Properties predicted by machine learning for possibly hypothetical materials (not calculations)

Calculations on Ba3TaAs3S (Pnma) (at 300 K) with ML-r2SCAN+rVV10 yield a lattice thermal conductivity without isotope scattering of 1.5 W/mK.
Calculations on the tetragonal Ag1 Bi2 Ca1 (101) surface (No. 123) with ML-r2SCAN yield a γ_surf of 0.5 J m-2.
Calculations on trigonal Li2 S3 Se1 Y2 (No. 156) with ML-r2SCAN (remark: without LO-TO splitting) yield a highest optical phonon frequency at Γ of 383 cm^-1.
Calculations on amorphous Mg84Si16 oxynitride with 54% N with ML-r2SCAN (remark: a learned potential made the glass) yield a static relative permittivity εr of 11.
Calculations on a SeO2(100) (P42/mbc)/Rb2HgO2(001) (I4/mmm) stack with ML-r2SCAN+rVV10 with HSE06 band edges yield a VBO (SeO2 − Rb2HgO2) of -3.4 eV.
Calculations on Ca2Mg2Zn2B3As4N3 (P321) with ML-r2SCAN yield a formation energy per atom of -1.0 eV per atom.
Calculations on the orthorhombic Co2 In7 Zr3 (221) surface (No. 65) with ML-r2SCAN yield a work function φ of 4.2 eV.
With ML-r2SCAN with HSE06 band edges, we obtain for P(Se) in orthorhombic Ag2 As1 Se3 (No. 19) (at the allowed chemical potentials that minimize its formation energy) (remark: further charges may be stable) a defect formation energy with EF halfway between the VBM and CBM of 1.3 eV.
With ML-r2SCAN+rVV10, we obtain for the Ba(110)/CaMoO4(001) interface (remark: this method failed a lab check) an interfacial cleavage energy of 1.2 J m-2.
With ML-r2SCAN with HSE06's shift, we obtain for Si0.72Sb0.22Te0.06 glass (remark: a learned potential made the glass; this method failed a lab check) a predicted Tauc gap of 0.8 eV.
Calculations on MgBe7Te8 (P63/mcm) with ML-r2SCAN and r2SCAN+rVV10 yield a static dielectric constant ε0 of 10.
With ML-HSE06 with spin–orbit coupling, we obtain for an In0.8125Ga0.1875As0.6875P0.3125/In0.0625Ga0.9375As0.0625Sb0.9375 heterostructure, coherently strained to (001)-oriented InAs (remark: this method failed a lab check) a CBO (In0.0625Ga0.9375As0.0625Sb0.9375 − In0.8125Ga0.1875As0.6875P0.3125) of 0.6 eV.
With ML-r2SCAN+rVV10, we obtain for the CoI2 bilayer (remark: this method failed a lab check) a reversible work of separation per unit interface area of 0.22 J m-2.
Calculations on GaSb(001) covered by Ta2Co with ML-r2SCAN yield a specific interfacial energy of 0.9 J m-2.
Calculations on orthorhombic Cd1 Cs2 Ge1 S4 (No. 70) with ML-r2SCAN+rVV10 yield a mh* of 2.5 m_0.
Calculations on tetragonal B18 C3 Mg2 Mn6 (No. 139) with ML-r2SCAN yield a formation energy per atom of -0.2 eV per atom.